Estimates, from a fitted model

For each compound: ML-estimated Vickers hardness H_V [GPa]; ML-estimated volume per atom [Å³/atom]
Co₂Se₃Hg: 2.14 19.45
In₂Mn₂Yb: 2.92 21.9
CaTi2F10: 3.09 14.80
Mn₃Ge₂: 6.2 14.09
NiGeO₃: 9.3 9.82
Tm0.9Sm0.1: 0.69 30.4
Rh₃ScSi: 7.3 14.53
Nb₂O₅V: 11.4 11.40
Mg₆Yb: 1.43 25.5
Ga₂SrSiS₆: 5.00 22.0
HoCo₀.₁Pt₀.₉Sb: 6.0 22.7
Rh₄Ge₅ [P4̄c2, #116]: 6.4 15.32
RuPd: 1.49 14.10
Fe2.15Ir4.2Co0.8B2 [P4/mbm]: 8.7 11.77
YbHO₂: 7.0 10.54
Ni₂CuS₃: 2.24 15.21
α-Ir₂PrSi₂: 8.9 16.83
CdCe₂Si₂ [P4/mbm, #127]: 5.2 24.0
TaFeMoTi: 8.4 15.14
Dy4Ni13C4: 5.7 12.48
Fe₀.₉Ni₀.₁As: 8.0 13.86
OsRuTi₂Sb₂: 5.6 18.51
Ni4Te3Pb [I4/mcm]: 3.03 19.24
MgAl2SiS6: 4.22 20.5
Mn₀.₉₆Fe₀.₀₁₅Rh₀.₀₂₉Sb₀.₄As₀.₆S₀.₉₉₆: 2.81 19.24
Ti1.2Pt0.8: 6.6 15.96
Ba₀.₉₇Ca₀.₀₃As₂Fe₁.₈: 3.42 20.7
SiH4: 0.98 13.79
Cu₃O₄: 5.6 10.55
YTe₂: 1.97 28.7
ZnSeO₃·H₂O: 2.91 11.17
Pt₀.₇₅Rh₀.₂₅: 0.79 14.68